# ML estimates for real and hypothetical materials (not first-principles results)

cubic rhodium(III) fluoride (No. 227) by ML-DFT-r2SCAN -> clamped-ion dielectric permittivity ε(∞) 3.7
monoclinic V₃Mn₂F₁₀ (No. 12) by ML-r2SCAN+U and HSE06 -> clamped-ion dielectric permittivity ε(∞) 2.4
tetragonal AlTlP₂ (No. 115) by ML-DFT-r2SCAN -> electronic dielectric permittivity ε_el (r2SCAN meta-GGA) 10
monoclinic SrAg₂GeV₂O₈ (No. 15) by ML-r2SCAN+U and HSE06 -> clamped-ion dielectric permittivity ε(∞) 4.1
Ca4B12S11O11 (P63mc) by ML-HSE06, on the structure from r2SCAN+rVV10 -> HSE06 electronic dielectric constant 3.6
rhombohedral calcium nitride chloride (No. 166) by ML-DFT-HSE06 -> clamped-ion dielectric permittivity ε(∞) 4.1
monoclinic CsInRuC₆N₆ (No. 9) by ML-DFT-r2SCAN -> electronic dielectric permittivity ε_el (r2SCAN meta-GGA) 3.1
monoclinic Ti₂K₃Br₉ (No. 4) by ML-r2SCAN+U+rVV10 and HSE06 -> clamped-ion dielectric permittivity ε(∞) 3.3
rhombohedral Nb₄Ag₂O₁₁ (No. 167) by ML-DFT-r2SCAN -> clamped-ion dielectric permittivity ε(∞) 6.4
monoclinic Ga₂Ca₃As₄ (No. 15) by ML-DFT-HSE06 -> clamped-ion dielectric permittivity ε(∞) 9
orthorhombic Nb₂HgO₆ (No. 60) by ML-DFT-r2SCAN -> electronic dielectric permittivity ε_el (r2SCAN meta-GGA) 5.4
NaCl-type sodium iodide by ML-DFT-HSE06 -> clamped-ion dielectric permittivity ε(∞) 3.2
rhombohedral NpRbSe₂ (No. 166) by ML-DFT-HSE06 -> clamped-ion dielectric permittivity ε(∞) 5.5
U6W3I7Br14 (C2/c) by ML-DFT-r2SCAN -> electronic dielectric permittivity ε_el (r2SCAN meta-GGA) 5.5
DyWO4Cl (C2/m) by ML-r2SCAN+U and HSE06 -> clamped-ion dielectric permittivity ε(∞) 3.2
orthorhombic Co₂KRb₂F₇ (No. 44) by ML-DFT-HSE06 -> clamped-ion dielectric permittivity ε(∞) 2.2
monoclinic CoCu₂SbO₆ (No. 15) by ML-r2SCAN+U and PBEsol+U -> clamped-ion dielectric permittivity ε(∞) 7.2
monoclinic HfDy₂O₅ (No. 15) by ML-DFT-HSE06 -> clamped-ion dielectric permittivity ε(∞) 3.8
Bi2CaTiO6 (R3) by ML-DFT-HSE06 -> clamped-ion dielectric permittivity ε(∞) 5.1
Sr3Mg21Zn8O32 (P-43m) by ML-DFT-r2SCAN -> electronic dielectric permittivity ε_el (r2SCAN meta-GGA) 3.3
tetragonal KB₄CN₃ (No. 82) by ML-DFT-r2SCAN -> clamped-ion dielectric permittivity ε(∞) 4.8
monoclinic GaLu₂N₃ (No. 15) by ML-DFT-HSE06 -> clamped-ion dielectric permittivity ε(∞) 6.6
cubic Mn₃B₇O₁₃Br boracite by ML-r2SCAN+U and HSE06 -> clamped-ion dielectric permittivity ε(∞) 3.2
orthorhombic Mn₃O₆H (No. 62) by ML-DFT-r2SCAN -> electronic dielectric permittivity ε_el (r2SCAN meta-GGA) 7.0